CuZnGePN4 in I-4; ML-r²SCAN; elastic shear modulus: 106 GPa
Ba$_{3}$YCoO$_{6}$ in R$\bar{3}$c, #167; ML-r²SCAN (remark: without LO-TO splitting); top zone-centre optical mode: 538 cm⁻¹
Bi$_{3}$H$_{6}$Rh$_{2}$Pb in P$\bar{1}$, #2; ML-r²SCAN; room-temperature resistivity: 59 μΩ·cm
In0.5625Al0.4375As0.9375P0.0625/In0.1875Al0.75Ga0.0625As0.5Sb0.5 on ZnSe(110); ML-HSE06+SOC (remark: this method failed a lab check); E$_{v}$(In$_{0.5625}$Al$_{0.4375}$As$_{0.9375}$P$_{0.0625}$) - E$_{v}$(In$_{0.1875}$Al$_{0.75}$Ga$_{0.0625}$As$_{0.5}$Sb$_{0.5}$): -0.48 eV
TiCr$_{4}$C$_{5}$ in Amm2, #38, V$_{\mathrm{C}}$ (q = 0) center, carbon-rich environment; ML-r²SCAN; E$_{form}$: 0.39 eV
La3Ga3Cr2O12 in Ia-3d; ML-r²SCAN+U; elastic shear modulus: 77 GPa
Bi$_{2}$Mg$_{4}$Al$_{8}$Te$_{13}$ in Pmm2, #25, Hf$_{\mathrm{Al}}$ center; ML-r²SCAN+rVV10 with HSE06 band edges (remark: further charges may be stable); (0/+) thermodynamic transition level above the valence band edge: 0.86 eV
Hf$_{2}$TaWC$_{2}$ in P6$_{3}$/mmc, #194, (20$\bar{2}$1) slab; ML-r²SCAN; γ$_{surf}$: 2.58 J/m2